film of tetragonal SrHCl(001) on SiO2(001) [P41212]
functional: ML-r2SCAN+rVV10
remark: this method failed a lab check
work of separation: 1.2 J/m²

trigonal UCaF6 in P31m, no. 157
functional: ML-r2SCAN+U and HSE06
electronic permittivity: 2.4

monolayer PtTe2 on HfN(100)
functional: ML-r2SCAN+rVV10 with HSE06 band edges
remark: this method failed a lab check
electron barrier: 0.7 eV

largely disordered BeHf deposited on amorphous SiO2
functional: ML-r²SCAN
remark: a learned potential made the glass
unrelaxed work of separation: 3.5 J/m²

monoclinic PtCu4O5 in P2/m, no. 10
functional: ML-r²SCAN
formation energy: -0.7 eV/atom

monoclinic Sc3VLa4 in P2/c, no. 13
functional: ML-HSE
predicted band gap: 0.0 eV

Ge2(CN2)N2 in Aea2, interstitial N
functional: ML-HSE
remark: further charges may be stable
transition level above valence band (0/-1): 2.4 eV

Al0.5Ga0.5Sb/In0.5625Al0.4375Sb on GaSb(001)
functional: ML-HSE06+SOC
remark: this method failed a lab check
hole barrier from the first layer into the second: -0.2 eV

monoclinic Zn8Bi2Sr2O13 in Cm, no. 8
functional: ML-DD-RSH-CAM with spin-orbit coupling
predicted band gap: 4.0 eV

Hf3Ga deposited on amorphous Al2O3
functional: ML-r²SCAN
remark: a learned potential made the glass; this method failed a lab check
effective work function: 3.7 eV

monoclinic BaSbPt2 in P21/m, no. 11
functional: ML-r2SCAN+rVV10
predicted band gap: 0.0 eV

Ni4BeZn3 in P4/mmm
functional: ML-r²SCAN
predicted band gap: 0.0 eV

interface of In0.1875Ga0.8125As0.3125P0.6875 with GaAs, coherently strained to (110)-oriented GaAs0.9375Sb0.0625
functional: ML-HSE06+SOC
remark: this method failed a lab check
hole barrier from the first layer into the second: -0.2 eV

interface between amorphous In0.6Si0.4O1.24N0.31 and 4H-SiC
functional: ML-r2SCAN with hybrid band edges
remark: a learned potential made the glass; this method failed a lab check
electron barrier: -1.3 eV

trigonal K2W4O13 (potassium tetratungstate) in P-3, no. 147, (0001) face
functional: ML-r²SCAN
ionization energy: 6.9 eV

Rb4Mg3Cd3O8 in P2
functional: ML-r²SCAN
electronic permittivity: 3.4

CoBCrO4 in Imma, at 300 K
functional: ML-r2SCAN+U
isotopically pure lattice thermal conductivity: 26 W/(m K)

trigonal CdSr2O3 in P-3m1, no. 164
functional: ML-r²SCAN
hole mass: 2.6 m_e

orthorhombic Mo6V3Hf2Se8S14 in Amm2, no. 38
functional: ML-r2SCAN+U+rVV10
remark: without LO-TO splitting
highest zone-center phonon frequency: 452 cm-1

HfSe2 monolayer supported on AuIn2(111)
functional: ML-r2SCAN+rVV10
unrelaxed work of separation: 0.5 J/m²

Pb3Y deposited on amorphous Al2O3
functional: ML-r²SCAN
remark: a learned potential made the glass; this method failed a lab check
effective work function: 3.8 eV

monoclinic SnGe3Sb2Pd5Au10 in Cm, no. 8
functional: ML-r²SCAN
predicted band gap: 0.0 eV

ZrNCl monolayer supported on TiC(100)
functional: ML-r2SCAN+rVV10
unrelaxed work of separation: 0.4 J/m²

amorphous Te58Si42 oxynitride with 29% N
functional: ML-r2SCAN with HSE06's shift
remark: a learned potential made the glass; this method failed a lab check
predicted Tauc gap: 3.0 eV

amorphous 66.7SiO2·18La2O3·15.3Nb2O5
functional: ML-r2SCAN with HSE06's shift
remark: a learned potential made the glass; this method failed a lab check
predicted Tauc gap: 4.8 eV

W3Si in I4/mcm
functional: ML-r²SCAN
formation energy: -0.1 eV/atom

Ba3Ge6O12N2 in P-3, at 300 K
functional: ML-r²SCAN
isotopically pure lattice thermal conductivity: 1.7 W/(m K)

cubic SnTiMg2O6 in Fm-3m, no. 225, (211) face
functional: ML-r²SCAN
ionization energy: 6.8 eV

NbSi2/InAlAs2(110) interface
functional: ML-r²SCAN
interface energy: 1.5 J/m²

amorphous Al26Sb26Te9Se39
functional: ML-r2SCAN with HSE06's shift
remark: a learned potential made the glass; this method failed a lab check
predicted Tauc gap: 1.2 eV

hexagonal NiMg4O5 in P63/mmc, no. 194
functional: ML-r2SCAN+U
shear modulus: 122 GPa

Fm-3m PbS(100) on Cmc21 HfGeTe4(010), fit 2
functional: ML-r2SCAN+rVV10
remark: this method failed a lab check
work of separation: 0.3 J/m²